Estimates, from a fitted model

For each compound: ML-estimated Young's modulus [GPa]; ML-estimated highest Γ-point phonon frequency [cm^-1]; ML-estimated characteristic Debye temperature [K]; ML-estimated heat of formation [eV/atom]
Ta$_{0.57}$Fe$_{0.43}$ is 261, 330, 339, -0.13
tetragonal Sm$_2$SrGa$_2$O$_7$ (I4/mmm) is 213, 710, 498, -3.10
Co0.9P0.1 is 218, 360, 434, -0.14
tetragonal Nd$_3$Ni$_2$B$_2$O$_3$ (I4/mmm) is 170, 780, 370, -2.03
Fe$_4$Sn$_5$Os is 142, 260, 293, -0.05
cubic NbBi$_{0.679}$N$_{0.291}$ (Fm-3m) is 147, 530, 230, -0.35
Ta$_{0.54}$Fe$_{0.3404}$Pd$_{0.0296}$Al$_{0.09}$ is 251, 350, 339, -0.20
Nb$_3$Zr$_7$Ni$_3$C$_7$ is 267, 660, 486, -0.78
Fm-3m HfS is 174, 260, 284, -1.57
Ba6Ge2Si is 30.1, 190, 157, -0.51
Co$_{0.8}$Cu$_{0.2}$ is 200, 280, 430, 0.02
Lu0.7Pr0.3 is 57, 140, 169, -0.10
Yb$_3$AlH$_8$ is 85, 1600, 346, -0.55
Ti$_6$GaSnC$_4$ is 281, 690, 630, -0.87
Gd$_4$NbSi$_4$N is 175, 510, 369, -0.99
HfNb$_2$Al$_6$As$_2$Pd$_4$ is 169, 410, 321, -0.67